Neural-network predictions for known or invented materials

Al₆Hg₄O₁₂Se (I4̄3m, cubic) by ML-r²SCAN → largest longitudinal piezoelectric voltage constant 36 mV m/N
Ge₂₈H₃₀Hf₄O₂S₂ (P1̄, triclinic) by ML-r²SCAN → r2SCAN gap without SOC 0.75 eV
Ge (110) covered by V₃Pd by ML-r2SCAN with HSE06 band edges (remark: this method failed a lab check) → Schottky barrier Φ_p 0.09 eV
Ir₆Cr₅W (P2/m, monoclinic) by ML-r²SCAN → shear wave velocity 3.02 km s⁻¹
Au₄SiAs (F4̄3m, cubic) by ML-r²SCAN → volume-normalised absorption cross-section of a small spherical particle in water over 700–1350 nm 4.76 μm²/μm³
Ca₄La₄Al₂O₁₄ (C2, monoclinic) by ML-HSE06 → bandgap calculated with spin–orbit coupling (SOC) 2.08 eV
F-43m ZnTe(110) on F-43m BeSe(100), fit 2 by ML-r2SCAN+rVV10 with HSE06 band edges → CBO (film relative to the substrate) -0.69 eV
ScTcC2 (P63/mmc) by ML-r²SCAN → 33 component of the elastic stiffness tensor in Voigt notation 512 GPa
Fm-3m PbSe(100) on Pm-3m K3OI(110) by ML-r2SCAN+rVV10 with HSE06 band edges → CBO (film relative to the substrate) -2.23 eV
Y5Cu4Zn (P4/mmm) by ML-r²SCAN → intensity reflection coefficient at 550 nm 40.5 %
Mg18GeSe6S13 (P1) by ML-r2SCAN+rVV10 → net magnetization 0.000 μB per atom
TiMnO (Imma) by ML-r²SCAN → mean atomic volume 11.7 Å³/atom
V₃Rb₃O₈ (P3̄m1, trigonal) by ML-r²SCAN → energy of the lowest non-ferromagnetic order relative to the ferromagnetic state -5 meV per magnetic atom
RuFeAl₂O₇ (Imma, orthorhombic), at T = 300 K by ML-r2SCAN+U → lattice contribution to the thermal conductivity with 100 nm grains 7.5 W m⁻¹ K⁻¹
Sn₃Zn₂Ca₂Sr₂ (R3, rhombohedral) by ML-r²SCAN → real dielectric function ε_1(633 nm) 10.7
Y₂₀Al₄Ga₅Te₆Pd₅ (P2/m, monoclinic) by ML-r²SCAN → volume-normalised absorption cross-section of a small spherical particle in water over 400–700 nm 19.3 μm²/μm³
KHg₂SO₃Cl₃ (Cmc2₁, orthorhombic) by ML-HSE06 → bandgap calculated with spin–orbit coupling (SOC) 3.93 eV
AgCd₄POF₁₂ (C2/m, monoclinic) by ML-r2SCAN shifted to the HSE06 gap → Δn(589 nm) 0.029
C₁₈H₃₄CoN₄O₁₄ (P1̄, triclinic) by ML-r2SCAN+rVV10 shifted to the HSE06 gap → Abbe number V_d 37.3
Zr3C2N (I4/mmm) by ML-r²SCAN → mean atomic volume 12.7 Å³/atom
In0.875Ga0.125P/In0.3125Al0.6875As0.6875P0.3125 on Ge(110) by ML-HSE06 + spin-orbit coupling → predicted E_g(second layer) 1.70 eV
In₃Rh₂Dy₃ (P6̄2m, hexagonal) by ML-r²SCAN → DOS at E_F 0.546 per eV per atom
CaCo7 (Fm-3m) by ML-r²SCAN → average interband ε₂ between 800 and 2500 nm 48.5
Y₃AsO₃ (C2/m, monoclinic) by ML-r²SCAN → Froehlich coupling parameter of the electron polaron 2.47